A fitted model's guesses for materials that may not exist (not first-principles results).

[ML-r²SCAN+rVV10] monoclinic C5H8Te2 (space group C2/m): second-order elastic constant C13 = 8 GPa